Crystal, Symmetry, Functional, Remark, Result
LaScO3/PbTiO3 heterojunction on CaTiO3(001), -, an ML model of a dielectric-dependent hybrid + spin-orbit coupling, this method failed a lab check, ΔEc (PbTiO3 relative to LaScO3) -2.8 eV
monoclinic Sc2MnAl9ZnFe7, Cc, ML-r2SCAN, -, average linear thermal expansion coefficient at 300 K 11 10⁻⁶/K